Estimates for ideal, clean interfaces

Formula & Theory & Remark & Result \\
\hline
Pb(001) on a rutile-type RuO₂(100) substrate & estimated r²SCAN+rVV10 & this method has passed no lab check, and failed one on pairs that react & separation work 1.2 J/m² \\
rhombohedral perovskite LaCuO₃(011̄2) with a cubic Laves phase LuIr₂(100) overlayer & estimated r²SCAN+rVV10 & - & ideal work of separation (W_sep) 5.2 J/m² \\